# A fitted model's guesses for materials that may not exist (not calculations)

When La4CoAg3Sn3Te11 (Amm2, no. 38) is calculated with ML-DFT-r2SCAN, the energy of formation including the spin-orbit interaction is -0.86 eV per atom.